Estimates from a network trained on simulations for materials that may not exist (not simulated directly).

At the ML-r²SCAN+rVV10 with HSE06 band edges level, an Ir3Si4 (100) contact to Pr2O2S (0001) (remark: this method failed a lab check; 4f levels left out) shows an n-type barrier height of 0.9 eV.

At the ML-r2SCAN meta-GGA level, Na6ZnSn2(11-1) in C2/m shows an E_vac − EF of 2.6 eV.